Estimates, from a fitted model

For each compound: ML-estimated band gap energy [eV]; ML-estimated Debye temperature Θ_D [kelvins]; ML-estimated formation enthalpy per atom [eV/atom]
Ba1 N2 Zn2 = 1.42 364 -0.46
WS0.3Se1.7 = 1.71 235 -0.67
aluminum gallium antimonide (Al0.05Ga0.95Sb) = 0.78 272 -0.22
Ni0.3Cu0.7GeO3 = 3.18 434 -1.6
cesium dysprosium silver chloride (Cs2DyAgCl6) = 5.04 169 -2.2
lanthanum sulfide iodide = 3.53 189 -2.2
Ag0.65Bi0.45I1.94Si0.06 = 1.59 103 -0.36
thallium strontium chloride (TlSrCl3) = 4.43 169 -2.1
WS1.33Se0.67 = 1.92 252 -0.8
B0.97Eu0.03H2C3O2 = 2.98 321 -0.76
Cu2ZnSn0.5Ge0.5Se4 = 1.14 254 -0.47
indium lithium selenide (In1.85Li0.08Se2.92) = 1.69 182 -0.64
Ag2 Ge1 Se4 Zn1 = 1.61 197 -0.39
CsCr5O8 = 2.49 504 -2.3
Cl1 Lu1 O4 Tb2 = 5.18 326 -3.7
cesium indium sulfide (Cs7In3S8) = 3.24 149 -1.3
Cu2FeSnSe3.2Te0.8 = 1.02 223 -0.31
Bi0.95B0.05ClO = 3.29 200 -1.4
NaBi0.94As0.06Se2 = 0.64 201 -0.70
P2Se4.5S0.5 = 2.20 160 -0.11
S0.2Se0.8H3CaCl3 = 4.90 224 -1.3
As1 H2 O6 S2 Sm1 = 4.64 310 -1.7
K2Ti2S2O11 = 3.20 460 -2.4
P5 Rb5 S12 = 2.90 160 -0.8